Y₂Si₂O₇(110) on BaSnO₃(110), fit 2; ML-r2SCAN+rVV10 with HSE06 band edges; VBO (Y₂Si₂O₇ − BaSnO₃): -0.08 eV
ZnSiN₂(100) on GaAs(111)B, fit 2; ML-r2SCAN+rVV10 with HSE06 band edges; VBO (ZnSiN₂ − GaAs): -1.47 eV
NaCl(100) on rhombohedral Al₂O₃(01-12); ML-r2SCAN+rVV10 with HSE06 band edges; VBO (NaCl − Al₂O₃): -0.39 eV
F-43m InP(110) on Fm-3m CaTe(100), fit 2; ML-r2SCAN+rVV10 with HSE06 band edges; VBO (InP − CaTe): -0.22 eV
rhombohedral LaAlO₃(11-20) on tetragonal GeO₂(110); ML-r2SCAN+rVV10 with HSE06 band edges; VBO (LaAlO₃ − GeO₂): -0.22 eV
SnF₃(111) on AgScSe₂(0001), fit 2; ML-r2SCAN+rVV10 with HSE06 band edges; VBO (SnF₃ − AgScSe₂): -2.37 eV
ThSe₂(001) on Si₂N₂O(100); ML-r2SCAN+rVV10 with HSE06 band edges; VBO (ThSe₂ − Si₂N₂O): 2.17 eV
CaS(100) on Sr₂In₂O₅(100); ML-r2SCAN+rVV10 with HSE06 band edges; VBO (CaS − Sr₂In₂O₅): -0.64 eV
TiS₃(001) on rhombohedral CuAlO₂(01-12); ML-r2SCAN+rVV10 with HSE06 band edges; VBO (TiS₃ − CuAlO₂): 0.15 eV
cubic GeTe(110) on SrSnO₃(010); ML-r2SCAN+rVV10 with HSE06 band edges; VBO (GeTe − SrSnO₃): 3.36 eV
BiOF(001) on Fe₃Al₂Si₃(001); ML-r2SCAN+rVV10 with HSE06 band edges; VBO (BiOF − Fe₃Al₂Si₃): -3.57 eV
ilmenite-type CaSnO₃(01-12) on NaHoS₂(10-14); ML-r2SCAN+rVV10 with HSE06 band edges (remark: 4f levels left out); VBO (CaSnO₃ − NaHoS₂): -2.00 eV
KHgF₃(100) on NaNO₃(10-14); ML-r2SCAN+rVV10 with HSE06 band edges; VBO (KHgF₃ − NaNO₃): 1.12 eV
La₂O₂Te(102) on ZnO(10-10); ML-r2SCAN+rVV10 with HSE06 band edges; VBO (La₂O₂Te − ZnO): 2.07 eV
LaBO₃(100) on Zn₃P₂(100); ML-r2SCAN+rVV10 with HSE06 band edges; VBO (LaBO₃ − Zn₃P₂): -3.54 eV
MgO(100) on NaErS₂(0001); ML-r2SCAN+rVV10 with HSE06 band edges (remark: 4f levels left out); VBO (MgO − NaErS₂): -2.01 eV
MgPdF₆(11-20) on NaBr(100); ML-r2SCAN+rVV10 with HSE06 band edges; VBO (MgPdF₆ − NaBr): -3.17 eV
ThNiSn(110) on BaSnO₃(100); ML-r2SCAN+rVV10 with HSE06 band edges; VBO (ThNiSn − BaSnO₃): 3.10 eV
P4/nmm BiOCl(001) on Fd-3m La2Hf2O7(110); ML-r2SCAN+rVV10 with HSE06 band edges; VBO (BiOCl − La₂Hf₂O₇): -1.65 eV
AgCd₂GaS₄(100) on Ba₃P₂O₈(0001); ML-r2SCAN+rVV10 with HSE06 band edges; VBO (AgCd₂GaS₄ − Ba₃P₂O₈): -0.27 eV
C2/c Nb2O5(001) on R-3m BaSiF6(10-10), fit 2; ML-r2SCAN+rVV10 with HSE06 band edges; VBO (Nb₂O₅ − BaSiF₆): 2.22 eV
AlAs(110) on Y₃Al₅O₁₂(110); ML-r2SCAN+rVV10 with HSE06 band edges; VBO (AlAs − Y₃Al₅O₁₂): 3.33 eV
SrTiN₂(001) on Cs₂PtCl₆(111); ML-r2SCAN+rVV10 with HSE06 band edges; VBO (SrTiN₂ − Cs₂PtCl₆): 2.07 eV
MgGeO₃(110) on OsAl₂(110); ML-r2SCAN+rVV10 with HSE06 band edges; VBO (MgGeO₃ − OsAl₂): -3.85 eV
I-42d CuAlSe2(110) on Pnna GeAsSe(001); ML-r2SCAN+rVV10 with HSE06 band edges; VBO (CuAlSe₂ − GeAsSe): 0.44 eV
R3m GeTe(11-20) on I4/mcm TlInSe2(110); ML-r2SCAN+rVV10 with HSE06 band edges; VBO (GeTe − TlInSe₂): 0.24 eV
AlP(110) on AgSbF₆(100); ML-r2SCAN+rVV10 with HSE06 band edges; VBO (AlP − AgSbF₆): 2.28 eV
Ca₂ZnN₂(001) on ScNbO₄(010); ML-r2SCAN+rVV10 with HSE06 band edges; VBO (Ca₂ZnN₂ − ScNbO₄): 3.51 eV
NdPO₄(001) on CuAlS₂(101), fit 2; ML-r2SCAN+rVV10 with HSE06 band edges (remark: 4f levels left out); VBO (NdPO₄ − CuAlS₂): -3.34 eV
Pbcn MgNb2O6(100) on Cm InGa3N4(010) [wurtzite (11-20)]; ML-r2SCAN+rVV10 with HSE06 band edges; VBO (MgNb₂O₆ − InGa₃N₄): -2.21 eV
LaCuO₂(01-12) on tetragonal BaTiO₃(110); ML-r2SCAN+rVV10 with HSE06 band edges; VBO (LaCuO₂ − BaTiO₃): 1.41 eV
YF₃(101) on CaO(100); ML-r2SCAN+rVV10 with HSE06 band edges; VBO (YF₃ − CaO): -4.68 eV